## In0.25Ga0.75As0.6875Sb0.3125/HgxCd1−xS (x = 0.125) heterojunction grown on AlP(001)
ML-HSE06 + spin-orbit coupling results
remark: this method failed a lab check
hole barrier from the first layer into the second: 1.80 eV

## InxGa1−xAs (x = 0.875)/In0.4375Al0.25Ga0.3125As0.1875Sb0.8125 heterojunction grown on In0.875Ga0.125As(001)
ML-HSE06 + spin-orbit coupling results
remark: this method failed a lab check
hole barrier from the first layer into the second: -0.58 eV

## In0.5Al0.125Ga0.375As/Al0.3125Ga0.6875As0.5625P0.4375 heterojunction grown on GaAs(110)
ML-HSE06 + spin-orbit coupling results
remark: this method failed a lab check
hole barrier from the first layer into the second: 0.48 eV

## In0.625Ga0.375P0.625Sb0.375/InAs0.125P0.5625Sb0.3125 heterojunction grown on In0.75Ga0.25As(110)
ML-HSE06 + spin-orbit coupling results
remark: this method failed a lab check
hole barrier from the first layer into the second: -0.08 eV

## Si1−xGex (x = 0.0625)/Si1−xGex (x = 0.875) heterojunction grown on Si0.5Ge0.5(001)
ML-HSE06 + spin-orbit coupling results
remark: this method failed a lab check
hole barrier from the first layer into the second: -0.63 eV

## In0.125Ga0.875As0.25Sb0.75/GaAs0.1875Sb0.8125 on AlSb(001)
ML-HSE06 + spin-orbit coupling results
remark: this method failed a lab check
hole barrier from the first layer into the second: -0.03 eV

## ZnS1−xTex (x = 0.9375)/InxAl1−xAs (x = 0.875) heterojunction grown on Al0.25Ga0.75Sb(001)
ML-HSE06 + spin-orbit coupling results
remark: this method failed a lab check
hole barrier from the first layer into the second: -0.07 eV

## InP/In0.125Ga0.875As0.5625Sb0.4375 heterojunction grown on InP(001)
ML-HSE06 + spin-orbit coupling results
remark: this method failed a lab check
hole barrier from the first layer into the second: -0.82 eV

## GaAs1−xSbx (x = 0.6875)/In0.8125Ga0.1875As0.4375P0.5625 heterojunction grown on GaAs(001)
ML-HSE06 + spin-orbit coupling results
remark: this method failed a lab check
hole barrier from the first layer into the second: 0.88 eV

## In0.25Al0.1875Ga0.5625As/Al0.875Ga0.125As0.25P0.75 heterojunction grown on GaAs(110)
ML-HSE06 + spin-orbit coupling results
remark: this method failed a lab check
hole barrier from the first layer into the second: 0.77 eV

## Si1−xGex (x = 0.71875)/Au heterojunction grown on Si0.375Ge0.625(001)
ML-HSE06 + spin-orbit coupling results
remark: this method failed a lab check
hole barrier from the first layer into the second: 0.38 eV

## InxGa1−xN (x = 0.25)/AlxGa1−xN (x = 0.75) heterojunction grown on Al0.625Ga0.375N(0001)
ML-HSE06 + spin-orbit coupling results
remark: this method failed a lab check
hole barrier from the first layer into the second: 0.93 eV

## InAs0.625P0.375/AlSb on InP(001)
ML-HSE06 + spin-orbit coupling results
remark: this method failed a lab check
hole barrier from the first layer into the second: -0.52 eV

## In0.1875Al0.25Ga0.5625As/InxGa1−xP (x = 0.5) heterojunction grown on ZnTe(110)
ML-HSE06 + spin-orbit coupling results
remark: this method failed a lab check
hole barrier from the first layer into the second: 0.21 eV

## In0.3125Al0.6875As0.875P0.125/InxAl1−xP (x = 0.625) heterojunction grown on GaAs(110)
ML-HSE06 + spin-orbit coupling results
remark: this method failed a lab check
hole barrier from the first layer into the second: 0.33 eV

## MgS1−xTex (x = 0.625)/In0.5625Al0.4375As0.75Sb0.25 heterojunction grown on AlSb(001)
ML-HSE06 + spin-orbit coupling results
remark: this method failed a lab check
hole barrier from the first layer into the second: -1.05 eV

## In0.3125Ga0.6875As0.0625Sb0.9375/Hg0.25Zn0.5Cd0.25Te heterojunction grown on Zn0.75Cd0.25Te(001)
ML-HSE06 + spin-orbit coupling results
remark: this method failed a lab check
hole barrier from the first layer into the second: 0.47 eV

## In0.1875Al0.8125As0.875Sb0.125/In0.25Ga0.75As0.75Sb0.25 heterojunction grown on InP(001)
ML-HSE06 + spin-orbit coupling results
remark: this method failed a lab check
hole barrier from the first layer into the second: -0.50 eV

## Hg0.625Zn0.375S0.8125Te0.1875/ZnxCd1−xSe (x = 0.8125) heterojunction grown on Si(110)
ML-HSE06 + spin-orbit coupling results
remark: this method failed a lab check
hole barrier from the first layer into the second: 0.30 eV

## Ge/Si1−xGex (x = 0.625) heterojunction grown on ZnS0.4Te0.6(110)
ML-HSE06 + spin-orbit coupling results
remark: this method failed a lab check
hole barrier from the first layer into the second: 0.21 eV

## ZnxCd1−xSe (x = 0.1875)/In0.625Al0.375P0.6875Sb0.3125 heterojunction grown on InP(001)
ML-HSE06 + spin-orbit coupling results
remark: this method failed a lab check
hole barrier from the first layer into the second: -0.83 eV

## In0.3125Ga0.6875As0.5625Sb0.4375/InxGa1−xAs (x = 0.375) heterojunction grown on InP(001)
ML-HSE06 + spin-orbit coupling results
remark: this method failed a lab check
hole barrier from the first layer into the second: 0.40 eV

## InAs1−xPx (x = 0.8125)/AlxGa1−xAs (x = 0.5) heterojunction grown on InP(001)
ML-HSE06 + spin-orbit coupling results
remark: this method failed a lab check
hole barrier from the first layer into the second: -0.21 eV

## InxAl1−xN (x = 0.3125)/AlN heterojunction grown on GaN(0001)
ML-HSE06 + spin-orbit coupling results
remark: this method failed a lab check
hole barrier from the first layer into the second: 0.51 eV